These calculated values have been blurred a little, so none is exact.

Approximate r2SCAN+rVV10 work of separation for Pnma TiSi(001) on Pmmn Cu3Sn(001): 2.39 J/m².
Approximate r2SCAN+rVV10 predicts the work of separation for P-4m2 AlInAs2(112) [zincblende (110)] on Pm-3m TlBr(110) to be about 0.56 J/m².
When Fd-3m Ge(110) on Pnma Sb2Se3(100) is treated with approximate r2SCAN+rVV10, the work of separation is 0.82 J/m².
System: LaZn(110) on top of Cs2HgO2(001) (remark: this method failed a lab check: work of separation); functional: approximate r2SCAN+rVV10; work of separation: about 1.2 J/m².
The table lists the approximate r2SCAN+rVV10 work of separation for TiSi2(010) [Fddd] on top of LiPb(10-11) as about 1.52 J/m².
The approximate r2SCAN+rVV10 data give the work of separation for Zn(0001) on top of AlPO4(0001) (remark: this method failed a lab check: work of separation) as 0.35 J/m².
Q: What is the approximate r2SCAN+rVV10 work of separation for orthorhombic BiVO4(010) on top of Ca3VN3(100)? A: 0.97 J/m².
The approximate r2SCAN+rVV10 value of the work of separation for Bi2Te2Se(0001) on top of Ga2AsP(100) [zincblende (110)] is 0.1 J/m².
In approximate r2SCAN+rVV10, the work of separation associated with Cu(100) on top of SrBi2Ta2O9(100) (remark: this method failed a lab check: work of separation) is about 1.77 J/m².
We consider P21/c MoO2(010) on P-3m1 BaMg2Bi2(0001) (remark: this method failed a lab check: work of separation), for which the approximate r2SCAN+rVV10 work of separation is about 0.81 J/m².
